These calculated values have been blurred a little, so none is exact

## monoclinic HfO2 in P21/c, 1NN complex of a single N atom replacing O with F substituting for O
approximate HSE06 results
transition level for 0/-1 relative to the VBM: 5.33 eV